Surrogate-model predictions

R3m MoS2(0001) on P-6m2 InSe(0001); ML-r²SCAN+rVV10; work of interfacial separation: 0.27 J/m^2
Pm-3m KTaO3(100)/Fm-3m SrF2(110); ML-r²SCAN+rVV10; work of interfacial separation: 0.51 J/m^2
I4_1/amd WB(001)/Fm-3m ThN(111); ML-r²SCAN+rVV10; work of interfacial separation: 4.02 J/m^2
I4/mcm Cr5B3(001)/Fm-3m PtSn2(111); ML-r²SCAN+rVV10; work of interfacial separation: 2.9 J/m^2
Cmcm Sr2Ta2O7(010) on P-1 Nb2Se9(001); ML-r²SCAN+rVV10; work of interfacial separation: 0.18 J/m^2
Imma BaAg2(011) on P63/mmc V2GaC(10-10); ML-r²SCAN+rVV10; work of interfacial separation: 1.14 J/m^2
Hf(0001) on BaO-ended BaSnO3(001) (cubic perovskite structure); ML-r²SCAN+rVV10 (remark: this method failed a lab check: a work of adhesion's change between two substrates); work of separation (WoS): 1.38 J/m^2
P4/mbm Ta3B2(111)/P-3m1 ZrTe2(0001); ML-r²SCAN+rVV10; work of interfacial separation: 1.51 J/m^2